Rough figures, taken from calculations and perturbed at random.

For Ga substituting for Si (Ga_Si) in 4H-CSi, we find the approximate DFT-r2SCAN (0/-) level relative to the valence band maximum to be -0.13 eV.
According to approximate DFT-HSE06, the (0/-) level relative to the valence band maximum for a Ga–Mg defect pair (Ga_Zr–Mg_Zr) in monoclinic O2Zr (remark: the host may rearrange around Ga_Zr–Mg_Zr(0); the host may rearrange around Ga_Zr–Mg_Zr(-1)) equals 0.94 eV.
Entry for a Ti–H defect pair (Ti_Hf–H_i) in zircon-type HfO4Si: approximate PBE0 (2-/3-) level relative to the valence band maximum = 7.3 eV.
Within the approximate PBE0 approximation, the (0/2-) level relative to the valence band maximum for an Y–H defect pair (Y_Ge–H_i) in hexagonal GeO2 (remark: the host may rearrange around Y_Ge–H_i(-2); at or just beyond a band edge in HSE06) takes the value 5.77 eV.
The approximate DFT-HSE06 data give the (+/-) level relative to the valence band maximum for a C–F defect pair (C_Ge–F_i) in diamond-cubic Ge (Fd-3m) as about 0.1 eV.
For a C–Sn defect pair (C_O–Sn_In) in bixbyite In2O3 (Ia-3) (remark: at or just beyond a band edge in HSE06), approximate DFT-HSE06 gives the (0/-) level relative to the valence band maximum as 2.34 eV.
Here the (0/-) level relative to the valence band maximum for a Hf–Si defect pair (Hf_Y–Si_Y) in bixbyite O3Y2 is given by approximate DFT-r2SCAN as 4.7 eV.
For a C–Ge defect pair (C_Al–Ge_Al) in α-Al2O3 (R-3c) (remark: C_Al–Ge_Al(-2) has rearranged away from the named sites; the host may rearrange around C_Al–Ge_Al(-2); C_Al–Ge_Al(-3) has rearranged away from the named sites; the host may rearrange around C_Al–Ge_Al(-3)), the (2-/3-) level relative to the valence band maximum at the approximate DFT-r2SCAN level of theory is about 4.99 eV.
